Estimates, from a fitted model

# ML-estimated formation enthalpy [eV/atom]
RbVBiOF$_{7}$, -2.67
Y$_{3}$Co$_{5}$O$_{12}$, -2.36
Sr2LaNbN4, -1.32
KIBr$_{2}$, -1.09
AlCo$_{3}$, -0.25
Co3Ge, -0.13
Be$_{0.15}$Zn$_{0.85}$O, -1.99
BeSeO$_{4}$, -1.54
Br$_{6}$K$_{2}$Ti, -1.70
RbH2NO3, -0.88
Dy$_{3}$Ga$_{5}$, -0.72
Bi$_{2}$Co, 0.08
Ba$_{5}$TaN$_{5}$ [C2/m], -1.03
Rb$_{3}$EuCl$_{6}$ [Fm-3m], -2.34
BiF, -1.38
Ni$_{2}$As, -0.29
SmNdSBr$_{4}$, -2.27
K2MgBr4, -1.98
Hf5Si3, -0.85
InXe$_{2}$F$_{7}$, -1.28
InP$_{0.099}$Te$_{0.891}$ [I4/mcm], -0.38
K$_{2}$Mo, 0.29
YGaP$_{2}$, -1.02
Tl$_{2}$Ru$_{2}$O$_{7}$, -1.03